Estimated by a model fitted to DFT

## film of hexagonal Ru(10-11) on monoclinic CuAl(10-1)
estimated r²SCAN+rVV10 results
ideal work of separation (W_sep): 4.37 J/m2

## film of hexagonal Hf5Ge3(10-10) on monoclinic Pt3Si(10-1)
estimated r²SCAN+rVV10 results
ideal work of separation (W_sep): 4.89 J/m2

## I-42m Cu2CdSnS4(001) on Fm-3m Na2S(111)
estimated r²SCAN+rVV10 results
ideal work of separation (W_sep): 0.59 J/m2

## film of monoclinic Ni3Sn4(100) on orthorhombic Cu3Ge(001)
estimated r²SCAN+rVV10 results
ideal work of separation (W_sep): 2.66 J/m2

## film of tetragonal W2B(101) on β-Ta2N(11-2-1)
estimated r²SCAN+rVV10 results
ideal work of separation (W_sep): 4.87 J/m2

## film of cubic HfN(100) on cubic ZrO2(111)
estimated r²SCAN+rVV10 results
remark: this method failed a lab check: work of separation
ideal work of separation (W_sep): 2.03 J/m2

## film of D8m W5Si3(101) on orthorhombic FeSe2(010)
estimated r²SCAN+rVV10 results
remark: this method failed a lab check: work of separation
ideal work of separation (W_sep): 2.23 J/m2

## Pd(001)/CoSi2(111) stack
estimated r²SCAN+rVV10 results
remark: this method has passed no lab check, and failed one on pairs that react
separation work: 4.24 J/m2

## film of orthorhombic Ir2Si(001) on hexagonal YSi2(10-10)
estimated r²SCAN+rVV10 results
ideal work of separation (W_sep): 4.01 J/m2

## film of orthorhombic InS(101) on cubic CdS(110)
estimated r²SCAN+rVV10 results
ideal work of separation (W_sep): 0.52 J/m2

## film of trigonal Ti6O(0001) on SiO2(101) (I-42d)
estimated r²SCAN+rVV10 results
remark: this method failed a lab check: work of separation
ideal work of separation (W_sep): 3.47 J/m2

## P6/mmm YSi2(11-20) on Cmcm YSi(001)
estimated r²SCAN+rVV10 results
ideal work of separation (W_sep): 1.49 J/m2

## film of body-centered cubic Nb(110) on tetragonal LiOH(001)
estimated r²SCAN+rVV10 results
remark: this method failed a lab check: work of separation
ideal work of separation (W_sep): 0.54 J/m2

## film of hexagonal VP(10-10) on rhombohedral Y2C(0001)
estimated r²SCAN+rVV10 results
ideal work of separation (W_sep): 2.69 J/m2

## film of TiO2(101) (I41/amd) on rhombohedral GeTe(11-20)
estimated r²SCAN+rVV10 results
ideal work of separation (W_sep): 0.38 J/m2

## Li(110) on S-ended Ti2SC(0001) (211 MAX structure)
estimated r²SCAN+rVV10 results
remark: this method has passed no lab check, and failed one on pairs that react
separation work: 2.94 J/m2

## film of tetragonal V3B2(201) on orthorhombic NbB(010)
estimated r²SCAN+rVV10 results
ideal work of separation (W_sep): 4.89 J/m2

## film of cubic HfC(100) on orthorhombic Te2SO7(010)
estimated r²SCAN+rVV10 results
remark: this method failed a lab check: work of separation
ideal work of separation (W_sep): 0.67 J/m2

## Re(0001)/LaGaO3(100) stack
estimated r²SCAN+rVV10 results
remark: this method failed a lab check: a work of adhesion's change between two substrates
separation work: 1.76 J/m2

## film of orthorhombic FeP2(010) on rhombohedral CsICl2(01-12)
estimated r²SCAN+rVV10 results
ideal work of separation (W_sep): 0.46 J/m2

## Mg(0001) on HfO2(101) (tetragonal zirconia structure)
estimated r²SCAN+rVV10 results
remark: this method failed a lab check: a work of adhesion's change between two substrates
separation work: 0.64 J/m2

## film of cubic CdS(100) on tetragonal Ga2Te5(121)
estimated r²SCAN+rVV10 results
ideal work of separation (W_sep): 0.52 J/m2

## Fm-3m Co2FeAl(111) on R-3c Ti2O3(0001)
estimated r²SCAN+rVV10 results
ideal work of separation (W_sep): 2.72 J/m2

## film of tetragonal Ta2Ni(101) on body-centered cubic V(100)
estimated r²SCAN+rVV10 results
ideal work of separation (W_sep): 4.91 J/m2